Learned estimates of DFT results (not simulated directly).

Task: estimate the ML-DFT-r2SCAN result for Ba₂GaCu₅Si₃ in R3m, no. 160.
Answer: real relative permittivity (n² − k²) at 633 nm -3

Task: estimate the ML-DFT-r2SCAN result for V5Ir4Ag in P4/mmm.
Answer: lowest Drude plasma frequency 3.1 eV